Surrogate-model predictions

crystal, functional, remark, result
Sb2S3(100) (Pnma)/ZrSe3(001) (P21/m) junction, ML-estimated r²SCAN+rVV10, -, work of separation (WoS) 0.24 J/m²
Cu3Au(111) coating on Mo5Si3(101) (W5Si3 structure), ML-estimated r²SCAN+rVV10, "this method has passed no lab check, and failed one on pairs that react", interfacial cleavage energy 3.27 J/m²
Cu2SnTe3(010) (Imm2)/ScSb(100) (Fm-3m) junction, ML-estimated r²SCAN+rVV10, -, work of separation (WoS) 0.45 J/m²
LiF(100) (Fm-3m)/ZnGa2Se4(100) (I-4) junction, ML-estimated r²SCAN+rVV10, -, work of separation (WoS) 0.12 J/m²
Ta4AlC3(0001) (P63/mmc)/CoGe2(110) (Cmce) junction, ML-estimated r²SCAN+rVV10, -, work of separation (WoS) 4 J/m²
TaMoN(001) (P4/nmm)/ScVO4(110) (I41/amd) junction, ML-estimated r²SCAN+rVV10, this method failed a lab check: work of separation, work of separation (WoS) 1.55 J/m²
LaCrO3(100) (Pnma)/CaF2(110) (Fm-3m) junction, ML-estimated r²SCAN+rVV10, -, work of separation (WoS) 1.18 J/m²
BeO(10-10) (P63mc)/GeS(100) (Pnma) junction, ML-estimated r²SCAN+rVV10, -, work of separation (WoS) 0.49 J/m²
Fm-3m ZrC(100) on P21/m NbSe3(001), ML-estimated r²SCAN+rVV10, -, work of separation (WoS) 0.81 J/m²
Pd(111) coating on RuSi(110) (caesium chloride structure), ML-estimated r²SCAN+rVV10, "this method has passed no lab check, and failed one on pairs that react", interfacial cleavage energy 4.1 J/m²
Co(0001) coating on WO2(100) (tugarinovite structure), ML-estimated r²SCAN+rVV10, "this method has passed no lab check, and failed one on pairs that react", interfacial cleavage energy 2.25 J/m²
P-3m1 PtTe2(0001) on P63/mcm Sc5Si3(0001), ML-estimated r²SCAN+rVV10, -, work of separation (WoS) 1.85 J/m²
ScS(100) (Fm-3m)/MoGe2(001) (Pnma) junction, ML-estimated r²SCAN+rVV10, -, work of separation (WoS) 1.76 J/m²
NbRu(101) (P4/mmm)/Pt(110) (Fm-3m) junction, ML-estimated r²SCAN+rVV10, -, work of separation (WoS) 5.27 J/m²
TiH2(112) (I4/mmm)/K2S(111) (Fm-3m) junction, ML-estimated r²SCAN+rVV10, this method failed a lab check: work of separation, work of separation (WoS) 0.65 J/m²
Fm-3m Pt(111) on Fddd Sc2Se3(001), ML-estimated r²SCAN+rVV10, this method failed a lab check: work of separation, work of separation (WoS) 1.65 J/m²